Q: What does ML-DFT-r2SCAN give for a (0 0 1)-oriented surface of Tm2O2Te (I4/mmm) (remark: 4f levels left out)?
A: The predicted gap at face is 0.9 eV.

Q: What does ML-r2SCAN+rVV10 give for a (1 1 0)-oriented surface of RbInAsTe (Cmcm)?
A: The predicted gap at face is 0.8 eV.